Surrogate-model predictions

Within ML-HSE06, the complex formed by C-site B and Si-site Ag (B_C–Ag_Si) in 4H-SiC is found to have an E_bind (Ag_Si^{2-} + B_C^{-} -> (Ag_Si–B_C)^{3-}, energy cost of separating the pair) of -0.48 eV.
Within ML-estimated HSE06, the complex formed by Hf-site Ta and Hf-site K (Ta_Hf–K_Hf) in HfO2 (Pca2_1, orthorhombic) is found to have an E_bind (K_Hf^{0} + Ta_Hf^{+} -> (K_Hf–Ta_Hf)^{+}, energy cost of separating the pair) of 0.38 eV.